Properties predicted by machine learning for known or invented materials

Ti3AuN [Imma] by ML-r²SCAN → predicted band gap 0.00 eV
CdGaAlTe<sub>4</sub> [No. 82], (1 0 0) facet, from the bulk band edges by ML-r2SCAN+rVV10 → VBM depth below vacuum 5.88 eV
GaC<sub>3</sub>N<sub>5</sub> [No. 10] by ML-r2SCAN+rVV10 → predicted band gap 0.81 eV
Cr<sub>2</sub>Ge<sub>3</sub>PdRu<sub>6</sub> [No. 123] by ML-r²SCAN → bulk modulus B 238 GPa
CaTiSiO<sub>5</sub> [No. 15], Hf substitutional on Ti (Hf<sub>Ti</sub>) by ML-r2SCAN with HSE06 band edges (remark: further charges may be stable) → (1-/0) thermodynamic transition level above the valence band edge 4.66 eV
TaPt<sub>6</sub>Cu<sub>5</sub> [No. 65] by ML-r²SCAN → bulk modulus B 225 GPa
VNiCu<sub>2</sub> [No. 123] by ML-r²SCAN → bulk modulus B 174 GPa
BaGeAgGa [R3m] by ML-r²SCAN → plasma frequency ω<sub>p</sub> 3.04 eV
H5Au2C3I2N3 [P-1] by ML-r2SCAN+rVV10 → formation enthalpy -0.06 eV per atom
Ho<sub>3</sub>Al<sub>4</sub>V<sub>3</sub>Sn<sub>4</sub>O<sub>23</sub> [No. 2] by ML-PBEsol+U → static relative permittivity 17.4
Ni<sub>5</sub>O<sub>8</sub> [No. 152] by ML-r2SCAN+U → predicted band gap 0.87 eV
In<sub>0.5</sub>Al<sub>0.1875</sub>Ga<sub>0.3125</sub>As/Al<sub>0.5</sub>Ga<sub>0.5</sub>As<sub>0.3125</sub>Sb<sub>0.6875</sub> on a (001) InAs substrate by ML-HSE06+SOC (remark: this method failed a lab check) → barrier height for holes going from the first layer to the second layer -0.24 eV
bcc W, Ag in dilute solid solution by ML-r²SCAN → solution energy relative to the elemental solute 2.68 eV
ZnSnF<sub>6</sub> [No. 2] by ML-r²SCAN → bulk modulus B 25.3 GPa
ordered In<sub>1.75</sub>Ga<sub>0.25</sub>Se<sub>5</sub> [No. 8], (1 1 0) facet by ML-r2SCAN+rVV10 → specific surface energy 0.27 J/m²
Fe(110) on Li3PO4(010) (lithiophosphate structure) by ML-r2SCAN+rVV10 with HSE06 band edges → electron Schottky barrier 3.86 eV